Calculated results with some random noise added

- HfZrO4 (Pc), aluminum in place of one zirconium atom paired with a tantalum atom occupying a hafnium site, an ordered alloy: approximate HSE06 location of ε(-1/-2) above the valence band edge 5.13 eV
- alpha-quartz SiO2, B_Si-Hf_Si complex: approximate HSE06 transition level above valence band (0/-1) 2.27 eV
- wurtzite GaN, zinc replacing a gallium atom paired with a gallium vacancy: approximate HSE06 (remark: Zn_Ga–v_Ga can rearrange into a lower defect) ε(-2/-3) referenced to the valence band edge 2.6 eV
- monoclinic HfO2 (P21/c), La atom occupying a Hf site next to N at an O site: approximate HSE06 (remark: La_Hf–N_O(+2) has rearranged away from the named sites; the host may rearrange around La_Hf–N_O(+2); La_Hf–N_O(+1) has rearranged away from the named sites; the host may rearrange around La_Hf–N_O(+1)) +2/+1 level relative to the VBM 1.33 eV